Surrogate-model predictions

ML-HSE06 gives a complex of a tin atom occupying a silicon site and a vacant silicon site in 4H-SiC [P63mc] a charge-conserving binding energy for Sn_Si(0) + v_Si(-4) → Sn_Si–v_Si(-4) of 0.2 eV.

ML-estimated HSE06 gives the B_Hf-Ti_Hf complex in monoclinic HfO2 a binding energy (positive if they attract) (Fermi level at mid-gap) of 0.34 eV.

ML-HSE06 gives C on O's site next to La on Ga's site in β-Ga2O3 a defect-pair binding energy for C_O(+1) + La_Ga(0) → C_O–La_Ga(+1) of 0.55 eV.

estimated HSE06 predicts that one Zn atom in place of a host Ge atom paired with Zn on the Ge sublattice at nearest-neighbour distance in germanium has a binding energy (positive if they attract) (Zn_Ge(-2) + Zn_Ge(-2) → Zn_Ge–Zn_Ge(-4)) of -1.45 eV.

ML-predicted HSE06 predicts that the nearest-neighbour configuration of the Ge_Al substitutional defect and an extra Co atom between lattice sites in α-Al2O3 has a binding energy for E_F pinned at the conduction band's bottom of 1.05 eV.

ML-HSE06 predicts that the first-neighbour pair formed by a single Cu atom replacing Zr and one F atom in place of a host O atom in monoclinic ZrO2 [P21/c] has a binding energy (positive if they attract) (Fermi level at the conduction band's bottom) of 1.09 eV.

estimated HSE06 gives an extra Cu atom between lattice sites and substitutional Fe on the Ga site on neighbouring sites in cubic GaAs a binding energy with the Fermi level at the valence band's top of 0.29 eV.

surrogate HSE06 predicts that Mn at an Al site next to Mo substituting for Al in wurtzite AlN [P63mc] has a reaction energy gain for Mn_Al(0) + Mo_Al(+1) → Mn_Al–Mo_Al(+1) of 0.87 eV.

estimated HSE06 gives the C_Ga-Hf_Ga pair in wurtzite GaN a reaction energy gain for C_Ga(+1) + Hf_Ga(+1) → C_Ga–Hf_Ga(+2) of 0.04 eV.

estimated HSE06 gives a Li interstitial beside a Ni atom occupying an In site in zinc-blende InP a binding energy (attraction positive) for Ni_In(0) + Li_i(+1) → Ni_In–Li_i(+1) of 0.14 eV.

ML-estimated HSE06 gives a complex of P replacing a Si atom and S replacing a Si atom in SiGe, ordered as zinc blende (the real alloy is random) a E_B (neutral) of 0.35 eV.

ML-estimated HSE06 gives In in place of one La atom paired with substitutional Nb on the La sublattice in hexagonal La2O3 a binding energy for E_F pinned at the conduction band's bottom of 0.04 eV.